ML-QSGW predicts that Gd7Tl7In2Se15S2 [Fd-3m] has an estimated band-gap energy of 1.49 eV.
ML-r2SCAN on a learned potential's paths predicts that silicon vacancy (Va_Si) diffusion in VGaSi2 [Immm] (path: the easiest) has an E_m of 0.52 eV.
ML-r2SCAN gives a CdCo/SiO2 stack (remark: a learned potential made the glass; this method failed a lab check) an effective gate work function φ_m,eff of 3.76 eV.
ML-r2SCAN gives the (102) surface of MgZn3S4 [I-42m] a VBM depth below vacuum of 6.44 eV.
ML-r2SCAN+rVV10 with HSE06 band edges gives a samarium dopant on a strontium site in strontium telluride (SrTe) [Fm-3m] (remark: further charges may be stable; 4f levels left out) a (+1/0) donor level above the valence band of 2.37 eV.
ML-HSE06 gives Cs2ZnInBi2 [R-3m] an estimated band-gap energy of 0.00 eV.
ML-r2SCAN+U gives Ba16Ge8O31 [P1] a B_0 of 68 GPa.
ML-r2SCAN with HSE06 band edges predicts that a fluorine dopant on a selenium site in Ca5SeS4 [C2/m] (remark: further charges may be stable) has a (+1/0) donor level above the valence band of 3.18 eV.